Machine-learning estimates, not calculations

Task: estimate the surrogate HSE06 result for interstitial H adjacent to Co at an interstitial site in zinc-blende GaAs (remark: shallow levels aren't counted).
Answer: +2/0 thermodynamic level below the CBM 0.95 eV

Q: What does ML-predicted HSE06 give for C substituting for La paired with a single C atom replacing O at nearest-neighbour distance in hexagonal La2O3?
A: The binding energy (Fermi level at the conduction band's bottom) is 0.15 eV.

Task: estimate the ML-estimated HSE06 result for Mn at an interstitial site next to one O atom in place of a host C atom in diamond.
Answer: charge-conserving binding energy for O_C(-1) + Mn_i(0) → O_C–Mn_i(-1) 5.73 eV

Q: What does surrogate HSE06 give for a nearest-neighbor pair of a Li interstitial and a Na_Ga substitution in wurtzite GaN?
A: The energy lowering upon pairing, Na_Ga(-2) + Li_i(+1) → Na_Ga–Li_i(-1) is 1.39 eV.

Task: estimate the ML-estimated r2SCAN result for interstitially diffusing Au with charge +1 in AlAs (zinc-blende).
Answer: diffusion barrier 0.46 eV

Q: What does ML-predicted HSE06 give for a nearest-neighbor pair of an extra, interstitial Fe atom and a F atom at an interstitial site in α-Al2O3 (R-3c)?
A: The defect-pair binding energy for F_i(-1) + Fe_i(0) → F_i–Fe_i(-1) is 0.41 eV.

Q: What does ML-estimated HSE06 give for C on Hf's site next to interstitial Fe in monoclinic HfO2 (P21/c)?
A: The complex binding energy for total charge -1 is 2.38 eV.

Q: What does ML-HSE06 give for C substituting for Si adjacent to the Pd-on-Si substitution in 4H-SiC (remark: shallow levels aren't counted)?
A: The ε(-1/-2) − E_V is 2.52 eV.

Task: estimate the estimated HSE06 result for Ti replacing a Ga atom beside Si in place of one O atom in InGaZnO4 (P2/m) (an ordered alloy).
Answer: binding energy associated with Si_O(+6) + Ti_Ga(+1) → Si_O–Ti_Ga(+7) -1.42 eV

Task: estimate the ML-HSE06 result for scandium at a magnesium site beside hafnium on the magnesium site in periclase (MgO) (remark: shallow levels aren't counted).
Answer: ε(0/-1) referenced to the valence band edge 6.39 eV

Task: estimate the ML-predicted HSE06 result for the In_Zr substitutional defect directly beside Y occupying one Zr site in monoclinic ZrO2.
Answer: binding energy in the neutral charge state 1.16 eV

Q: What does ML-predicted HSE06 give for migration of interstitial chromium in In2O3 (Ia-3) (bixbyite, charge +2)?
A: The hopping barrier for long-range diffusion is 1.03 eV.

Q: What does surrogate r2SCAN give for vacancy-mediated W_Ga (V_Ga partner) carrying total charge -3 in Ga2O3 (C2/m) (β-phase)?
A: The migration barrier is 2.71 eV.

Task: estimate the ML-estimated HSE06 result for Pd atom at an interstitial site [0] in SnO (tetragonal).
Answer: activation energy for migration 0.7 eV

Task: estimate the ML-predicted HSE06 result for the 1NN complex of the Mg_Si substitutional defect with an interstitial Cr atom in silicon (remark: shallow levels aren't counted).
Answer: +1/0 ionization level above the VBM 0.42 eV

Task: estimate the estimated HSE06 result for lithium at an aluminum site paired with nitrogen at an aluminum site in wurtzite AlN.
Answer: binding energy (Fermi level at the valence band's top) 0.94 eV

Q: What does estimated HSE06 give for Na on Zn's site next to interstitial F in zinc-blende ZnS?
A: The binding energy of the pair in charge state -1 is 0.59 eV.

Q: What does estimated HSE06 give for the 1NN complex of an extra Cr atom between lattice sites with a single Ge vacancy in Ge-I?
A: The complex binding energy for total charge -1 is 2.52 eV.

Q: What does estimated HSE06 give for the 1NN complex of the Nb-on-Ga substitution with Zn on the Ga sublattice in zinc-blende GaP?
A: The pair binding energy for a Fermi level at mid-gap is 0.4 eV.

Q: What does ML-estimated HSE06 give for the B_Be-S_O complex in wurtzite BeO (P63mc) (remark: shallow levels aren't counted)?
A: The E(-3/-4) − E_VBM is 8.97 eV.

Q: What does surrogate HSE06 give for the 1NN complex of Ti occupying one Hf site with substitutional Ga on the Hf site in hafnon, HfSiO4 (remark: shallow levels aren't counted)?
A: The +1/0 ionization level above the VBM is 0.31 eV.

Q: What does estimated HSE06 give for Cd on Si's site next to interstitial Fe in β-Si3N4 (P63/m)?
A: The binding energy (positive if they attract) (between neutral defects) is 4.64 eV.

Q: What does surrogate HSE06 give for a nearest-neighbor pair of substitutional P on the Ge sublattice and Be at a Ge site in α-quartz GeO2 (P3121) (remark: shallow levels aren't counted)?
A: The energy of the 0/-1 transition above the valence band top is 2.25 eV.

Q: What does ML-HSE06 give for the first-neighbour pair formed by Nb occupying one B site and Cl occupying one N site in bulk hexagonal BN (remark: shallow levels aren't counted)?
A: The depth of the -1/-2 level below the CBM is 0.11 eV.

Task: estimate the ML-r2SCAN result for the -1 state of the In_Zn-V_Zn pair in ZnO (wurtzite).
Answer: energy barrier for diffusion (excluding formation) 1.18 eV

Q: What does surrogate r2SCAN give for Pt on interstitial sites, q = +1 in LaAlO3 (R-3c) (rhombohedral)?
A: The migration barrier is 1.89 eV.

Task: estimate the estimated HSE06 result for P on S's site next to interstitial Fe in 2H-MoS2 (P63/mmc).
Answer: binding energy in the neutral charge state 1.95 eV